Estimates, from a fitted model

Columns: ML-estimated E_g [electronvolts]; ML-estimated shear modulus μ [GPa]; ML-estimated hardness [GPa]; ML-estimated modulus of elasticity [GPa]; ML-estimated highest phonon frequency [cm⁻¹]
LiGaI4: 3.36 7.2 1.0 18 308
As₄Fe₉O₁₅: 2.02 35 4.1 90 769
BaV₀.₁As₀.₉O₃: 2.64 27 4.0 70 879
Ba₁.₈Ca₀.₂ZnBi₂: 0.19 18 1.6 45 188
NiS₀.₉₉O₀.₀₁: 0.24 53 1.8 140 351
trigonal Li₃Sr₀.₀₅La₀.₉₅Sb₂ (No. 164): 0.62 33 2.8 75 344
Br₂O₆Pb: 3.88 14 1.9 37 819
cubic K₂NaP (No. 225): 1.18 10 1.0 26 193